Surrogate-model predictions

surrogate hybrid DFT (HSE06) predicts that a pair made of Mn at an interstitial site and Ta on the Hf site in baddeleyite-type HfO2 has an E_bind ((Ta_Hf–Mn_i)^3+ from Ta_Hf^+ + Mn_i^2+, positive means attraction) of -0.34 eV.